# Predictions of a model fitted to DFT for possibly hypothetical materials (not calculations)

## BaAl4Ag2 (space group P42/mnm)
ML-DFT (r2SCAN) results
dip reflectance: 64.0 %

## CsYGeI<sub>6</sub> (space group No. 149)
ML-r²SCAN+rVV10 shifted to the HSE06 gap results
optical constant n at 589 nm: 2.18